Surrogate-model predictions

Within ML-estimated r²SCAN+rVV10, the SrHg(100) [Pm-3m]/NdSe2(100) [P21/c] interface (remark: this method failed a lab check: work of separation) is found to have a W_sep of 1.3 J m⁻². the Pt(001)/MoSi-terminated Mo3Si(001) (A15 structure) interface was studied in ML-estimated r²SCAN+rVV10 (remark: this method has passed no lab check, and failed one on pairs that react), where its W_sep equals 4.9 J m⁻². Within ML-estimated r²SCAN+rVV10, the MoP2(010) [Cmc21]/GaS(0001) [P63/mmc] interface (remark: this method failed a lab check: work of separation) is found to have a W_sep of 0.2 J m⁻². Within ML-estimated r²SCAN+rVV10, the PdTe2(0001) [P-3m1]/ZnSiO3(100) [C2/c] interface (remark: this method failed a lab check: work of separation) is found to have a W_sep of 0.5 J m⁻². Within ML-estimated r²SCAN+rVV10, the PrH2(110) [Fm-3m]/ScAs(100) [Fm-3m] interface is found to have a W_sep of 1.2 J m⁻². Within ML-estimated r²SCAN+rVV10, the LiGa(111) [Fd-3m]/TiN(100) [Fm-3m] interface is found to have a W_sep of 1.2 J m⁻². the Ni3Sn4(100) [C2/m]/NbTe2(20-1) [C2/m] interface was studied in ML-estimated r²SCAN+rVV10, where its W_sep equals 1.4 J m⁻². the ThGe(100) [Fm-3m]/HfO2(110) [Fm-3m] interface was studied in ML-estimated r²SCAN+rVV10 (remark: this method failed a lab check: work of separation), where its W_sep equals 1.3 J m⁻². Within ML-estimated r²SCAN+rVV10, the Co2AlSi2(11-20) [P-3m1]/YGe(111) [Cmcm] interface is found to have a W_sep of 2.5 J m⁻². Within ML-estimated r²SCAN+rVV10, R-3m NaLuS2(10-14) on F-43m AlAs(100) is found to have a W_sep of 1 J m⁻². Within ML-estimated r²SCAN+rVV10, the Mo3Ga(110) [Pm-3n]/AlInAs2(112) [P-4m2] [zincblende (110)] interface (remark: this method failed a lab check: work of separation) is found to have a W_sep of 3 J m⁻². Within ML-estimated r²SCAN+rVV10, the NdSb(100) [Fm-3m]/Ti(0001) [P63/mmc] interface is found to have a W_sep of 2.2 J m⁻². Within ML-estimated r²SCAN+rVV10, the SrPd2(100) [Fd-3m]/Nb3Sn(111) [Pm-3n] interface is found to have a W_sep of 2.7 J m⁻². P63/mmc Pm(0001) on P63/mmc K3P(10-10) was studied in ML-estimated r²SCAN+rVV10 (remark: this method failed a lab check: work of separation), where its W_sep equals 0.7 J m⁻². Within ML-estimated r²SCAN+rVV10, I4/mmm Y2BiO2(101) on Pnma IrGe(011) is found to have a W_sep of 1.5 J m⁻². Within ML-estimated r²SCAN+rVV10, the NdCd(110) [Pm-3m]/MoN(10-10) [P63mc] interface is found to have a W_sep of 3 J m⁻².